Estimates for ideal, clean interfaces

Q: What does ML-estimated r²SCAN+rVV10 give for the antifluorite Ir<sub>2</sub>P (111)/orthorhombic Ag<sub>3</sub>AsS<sub>4</sub> (010) interface (remark: this method failed a lab check: work of separation)?
A: The ideal work of separation is 1.62 J/m2.

Q: What does ML-estimated r²SCAN+rVV10 give for the orthorhombic LaRh (010)/monoclinic ZnV<sub>2</sub>O<sub>6</sub> (201) interface (remark: this method failed a lab check: work of separation)?
A: The ideal work of separation is 2.2 J/m2.

Task: estimate the ML-estimated r²SCAN+rVV10 result for Fm-3m LaMg3(111) on R-3m MgB9N(0001) (remark: this method failed a lab check: work of separation).
Answer: ideal work of separation 2.52 J/m2

Q: What does ML-estimated r²SCAN+rVV10 give for the MgCu2-type YPt<sub>2</sub> (110)/cubic Xe (110) interface (remark: this method failed a lab check: work of separation)?
A: The ideal work of separation is 0.28 J/m2.

Task: estimate the ML-estimated r²SCAN+rVV10 result for the tetragonal CuMnAs (001)/monoclinic Ni<sub>3</sub>Sn<sub>4</sub> (100) interface.
Answer: ideal work of separation 2.86 J/m2

Q: What does ML-estimated r²SCAN+rVV10 give for R-3m PtTe(0001) on R-3m Bi3Se4(0001)?
A: The ideal work of separation is 0.3 J/m2.

Q: What does ML-estimated r²SCAN+rVV10 give for the MgCu2-type YNi<sub>2</sub> (110)/hexagonal MgTe (11-20) interface (remark: this method failed a lab check: work of separation)?
A: The ideal work of separation is 1.45 J/m2.

Task: estimate the ML-estimated r²SCAN+rVV10 result for Fm-3m TaC(100) on P63mc BeO(10-10) (remark: this method failed a lab check: work of separation).
Answer: ideal work of separation 0.76 J/m2